formula  space group  system  theory  remark  result
LaFeNi  Imma, orthorhombic  -  ML-r²SCAN  -  free-carrier plasma frequency 2.8 eV
TiLa2Zn  Cmcm, orthorhombic  neutral Zn vacancy, Zn-rich  ML-r²SCAN  -  E_form 1.3 eV
PtRuAs8F24  Cmm2, orthorhombic  -  ML-HSE06+D3  -  heat of formation -1.9 eV per atom
Sb2(HPO3)3  P63/m  -  ML-r²SCAN  -  electronic contribution to the dielectric constant 3.0
non-crystalline MgO-SiO2-SrO (molar ratio 50:38:12)  -  -  ML-r2SCAN with HSE06's shift  a learned potential made the glass; this method failed a lab check  estimated optical band gap (Tauc) 5.6 eV
xenotime terbium(III) phosphate  -  Cl substituting for O, in the growth that favours it most  ML-r2SCAN with HSE06 band edges  further charges may be stable  formation energy ΔEf with the Fermi level at the center of the bandgap 3.1 eV
non-crystalline Hf0.47Zr0.34Si0.19O1.11N0.6  -  -  ML-r2SCAN+rVV10  a learned potential made the glass  mass density (ρ) 7.2 g/cm³
non-crystalline SiO2-SnO2-P2O5 (molar ratio 59.9:33.2:7)  -  -  ML-r2SCAN+rVV10  a learned potential made the glass  modulus of elasticity in tension 67 GPa
Ca3BN3  P4/mmm, tetragonal  at 300 K  ML-r²SCAN  -  isotope-pure lattice thermal conductivity (LTC) 10 W/m-K
Ta5B6 on ZnO(10-10)  -  -  ML-r2SCAN with HSE06 band edges  this method failed a lab check  n-type Schottky barrier 0.0 eV
LaGa2 on AlSb(110)  -  -  ML-r²SCAN  -  specific interface energy γi 0.2 J/m2
(0001) Zr2Co3Si surface  P63/mmc, hexagonal  -  ML-BEEF-vdW, on RPBE's structures  -  ΔE_ads of H* (DFT, BEEF-vdW) -0.7 eV
Ni7Ga2O10  I-4, tetragonal  -  ML-HSE06  -  electronic contribution to the dielectric constant 4.4
hafnium titanate (HfTiO4)  I41/a, tetragonal  Fe substituting for Hf  ML-HSE06  further charges may be stable  (0/−) level relative to the valence band maximum 0.6 eV
(110) Rb2AgF3 surface  C2/c, monoclinic  from the bulk band edges  ML-r²SCAN  -  ionization energy 4.5 eV
tetragonal Zr2Ni(101)/cubic BeSe(110)  -  -  ML-r2SCAN+rVV10 with HSE06 band edges  this method failed a lab check  n-type Schottky barrier 1.2 eV